These calculated values have been blurred a little, so none is exact.

Here the segregation energy (from the interior of Ge) for H as an interstitial at the interface of GaAs on Ge(001) (1.55×10¹⁴ per cm²) (remark: another sort of site lies lower) is given by approximate r2SCAN meta-GGA as about -0.1 eV.
This section concerns interstitial Cu at the InAs/GaSb(001) interface (1.33×10¹⁴/cm²), whose segregation energy (from the interior of InAs) in approximate HSE06 hybrid DFT is about 0.0 eV.
Next is substitutional P on Ge or Si sites at the Ge/Si(110) interface (1.59×10¹⁴/cm²), where approximate r2SCAN meta-GGA puts the segregation energy (from the interior of Ge) at -0.06 eV.
The approximate r2SCAN meta-GGA segregation energy (from the interior of In0.5Al0.5As) for substitutional N on the As or P site at the In$_{0.5}$Al$_{0.5}$As/InP(001) heterointerface (0.72×10¹⁴/cm²) is 0.2 eV.
For a system consisting of C_Ge or C_Si at the Si$_{0.5}$Ge$_{0.5}$/Si(001) interface (1.69×10¹⁴/cm²) (remark: the alloy is an ordered stand-in), the approximate r2SCAN meta-GGA segregation energy (from the interior of Si0.5Ge0.5) is -0.3 eV.
The approximate r2SCAN meta-GGA data give the segregation energy (from the interior of In0.5Ga0.5As) for substitutional Be on the Ga or In site at the In$_{0.5}$Ga$_{0.5}$As/InP(001) heterointerface (0.72×10¹⁴/cm²) as about -0.05 eV.
Applied to Ge on (001)-oriented Si$_{0.25}$Ge$_{0.75}$ with Zn occupying Ge or Si lattice sites at the interface (1.59×10¹⁴/cm²) (remark: the alloy is an ordered stand-in), approximate r2SCAN meta-GGA gives the segregation energy (from the interior of Si0.25Ge0.75) as about -0.1 eV.
If approximate r2SCAN meta-GGA is used for Be in place of Ge or Si at the interface of Ge on Si(001) (0.84×10¹⁴ per cm²), the resulting segregation energy (from the interior of Si) is -1.2 eV.
Within the approximate r2SCAN meta-GGA approximation, the segregation energy (from the interior of In0.25Ga0.75N) for substitutional B on the Ga or In site at the In$_{0.25}$Ga$_{0.75}$N/GaN(0001) heterointerface (0.71×10¹⁴/cm²) takes the value about 0.08 eV.
Our approximate HSE06 hybrid DFT estimate of the segregation energy (from the interior of Si) for substitutional Se on the Si site at the GaP/Si(001) interface (1.69×10¹⁴/cm²) is about -0.13 eV.
Based on approximate HSE06 hybrid DFT, the segregation energy (from the interior of AlN) for the AlN/GaN(0001) heterojunction with an interfacial Se_N defect (2.85×10¹⁴/cm²) is estimated at -0.70 eV.
The approximate HSE06 hybrid DFT prediction for the segregation energy (from the interior of Si0.75Ge0.25) of the Cl interstitial at the interface between the Si layer and the underlying Si$_{0.75}$Ge$_{0.25}$(001) (1.66×10¹⁴/cm²) (remark: the alloy is an ordered stand-in) is -0.05 eV.
Property: segregation energy (from the interior of Si); system: substitutional Be on the Si site at the GaP/Si(001) interface (1.69×10¹⁴/cm²); approximate HSE06 hybrid DFT value: about -1.19 eV.
Modelling the Si/Si$_{0.75}$Ge$_{0.25}$(001) heterostructure with Sb replacing an interfacial Ge or Si atom (1.66×10¹⁴/cm²) (remark: the alloy is an ordered stand-in) with approximate HSE06 hybrid DFT, one finds that the segregation energy (from the interior of Si0.75Ge0.25) is about 0.01 eV.
